A fitted model's guesses for real and hypothetical materials (not simulated directly)

In5Lu5Te8Se2 [R3m] by ML-HSE06, on the structure from r²SCAN+rVV10 => HSE06 electronic dielectric constant 10.6
melt-quenched amorphous (SiO2)0.837(Ta2O5)0.163 by ML-r2SCAN (remark: a learned potential made the glass) => formation energy -2.92 eV atom⁻¹
(112) Zn2Pd3La2 surface [P42/mmc] by ML-RPBE => E_ads(O) from RPBE -1.57 eV
Fe2V3TiSr3O16 [Pca21] by ML-r²SCAN+U => effective hole mass 13.1 m_e